Estimates for ideal, clean interfaces

formula & functional & interface separation energy [J m⁻²] \\
\hline
R3c BiFeO3 (11-20)/R-3c LaAlO3 (11-20) stack & surrogate r²SCAN+rVV10 & 3.34 \\
I4/mmm NbPd3(001) on Fm-3m ThGe(100) & surrogate r²SCAN+rVV10 & 3.02 \\